## amorphous Cu87Y13 oxide
ML-r2SCAN+rVV10 results
remark: a learned potential made the glass
dens.: 5.64 g cm⁻³

## amorphous Si96Na4 oxide
ML-r2SCAN+rVV10 results
remark: a learned potential made the glass
dens.: 2.23 g cm⁻³

## a-Co–Fe–P (53 at.% Co, 35 at.% Fe and 12 at.% P)
ML-DFT (r2SCAN) results
remark: a learned potential made the glass
dens.: 7.97 g cm⁻³

## amorphous W27Ba55Ga18
ML-DFT (r2SCAN) results
remark: a learned potential made the glass
dens.: 6.05 g cm⁻³

## non-crystalline In–Te–Se–S (17 at.% In, 52 at.% Te, 24 at.% Se and 7 at.% S)
ML-r2SCAN+rVV10 results
remark: a learned potential made the glass
dens.: 5.46 g cm⁻³

## a-Ni–Zr–B (87 at.% Ni, 7 at.% Zr and 6 at.% B)
ML-DFT (r2SCAN) results
remark: a learned potential made the glass
dens.: 8.71 g cm⁻³

## amorphous Si47B31Zn22 oxide
ML-r2SCAN+rVV10 results
remark: a learned potential made the glass
dens.: 2.65 g cm⁻³

## non-crystalline aluminum silicon titanium barium oxide (Si/(Al+Si+Ti+Ba) = 0.28, Ti/(Al+Si+Ti+Ba) = 0.19, Ba/(Al+Si+Ti+Ba) = 0.06)
ML-r2SCAN+rVV10 results
remark: a learned potential made the glass
dens.: 3.15 g cm⁻³

## non-crystalline hafnium niobium oxide (Nb/(Hf+Nb) = 0.41)
ML-r2SCAN+rVV10 results
remark: a learned potential made the glass
dens.: 7.17 g cm⁻³

## non-crystalline aluminum tin zinc oxide (Sn/(Al+Sn+Zn) = 0.33, Zn/(Al+Sn+Zn) = 0.28)
ML-r2SCAN+rVV10 results
remark: a learned potential made the glass
dens.: 5.16 g cm⁻³

## non-crystalline silicon aluminum phosphorus oxide (Al/(Si+Al+P) = 0.1, P/(Si+Al+P) = 0.05)
ML-r2SCAN+rVV10 results
remark: a learned potential made the glass
dens.: 2.26 g cm⁻³

## non-crystalline aluminum tantalum silicon oxide (Ta/(Al+Ta+Si) = 0.18, Si/(Al+Ta+Si) = 0.14)
ML-r2SCAN+rVV10 results
remark: a learned potential made the glass
dens.: 4.24 g cm⁻³

## non-crystalline HfZrSiON (33.5 at.% Hf, 3.1 at.% Zr, 1.9 at.% Si, 30.8 at.% O and 30.8 at.% N)
ML-r2SCAN+rVV10 results
remark: a learned potential made the glass
dens.: 9.46 g cm⁻³

## non-crystalline indium silicon phosphorus oxide (P/(In+Si+P) = 0.07, Si/(In+Si+P) = 0.06)
ML-r2SCAN+rVV10 results
remark: a learned potential made the glass
dens.: 6.34 g cm⁻³

## amorphous Si63Y37 oxynitride with 66% N
ML-r2SCAN+rVV10 results
remark: a learned potential made the glass
dens.: 3.92 g cm⁻³

## non-crystalline TeYSiON (20.7 at.% Te, 18.6 at.% Y, 2.1 at.% Si, 28.7 at.% O and 29.9 at.% N)
ML-r2SCAN+rVV10 results
remark: a learned potential made the glass
dens.: 5.30 g cm⁻³

## non-crystalline hafnium germanium indium oxide (Ge/(Hf+Ge+In) = 0.27, In/(Hf+Ge+In) = 0.05)
ML-r2SCAN+rVV10 results
remark: a learned potential made the glass
dens.: 7.91 g cm⁻³

## non-crystalline tin hafnium phosphorus tungsten oxide (Hf/(Sn+Hf+P+W) = 0.18, P/(Sn+Hf+P+W) = 0.13, W/(Sn+Hf+P+W) = 0.06)
ML-r2SCAN+rVV10 results
remark: a learned potential made the glass
dens.: 6.42 g cm⁻³

## non-crystalline Fe–Si–B (31 at.% Fe, 61 at.% Si and 8 at.% B)
ML-DFT (r2SCAN) results
remark: a learned potential made the glass
dens.: 5.04 g cm⁻³

## non-crystalline silicon tantalum lead oxide (Si/(Si+Ta+Pb) = 0.47, Pb/(Si+Ta+Pb) = 0.05)
ML-r2SCAN+rVV10 results
remark: a learned potential made the glass
dens.: 5.12 g cm⁻³

## non-crystalline MgAlON (47.1 at.% Mg, 5.2 at.% Al, 32.9 at.% O and 14.8 at.% N)
ML-r2SCAN+rVV10 results
remark: a learned potential made the glass
dens.: 2.84 g cm⁻³

## a-Co–Ga–B (70 at.% Co, 6 at.% Ga and 24 at.% B)
ML-DFT (r2SCAN) results
remark: a learned potential made the glass
dens.: 8.23 g cm⁻³

## non-crystalline Ga-Zn-In-O (cation ratio Ga:Zn:In = 43:37:20)
ML-r2SCAN+rVV10 results
remark: a learned potential made the glass
dens.: 5.70 g cm⁻³

## non-crystalline hafnium lanthanum oxide (La/(Hf+La) = 0.09)
ML-r2SCAN+rVV10 results
remark: a learned potential made the glass
dens.: 9.19 g cm⁻³